Estimated by a model fitted to DFT

We ran ML-predicted r2SCAN+rVV10 on D022 NbGa3(112)/cubic cadmium selenide (110) (remark: this method failed a lab check: work of separation) and found that its ideal work of separation is 0.91 J/m².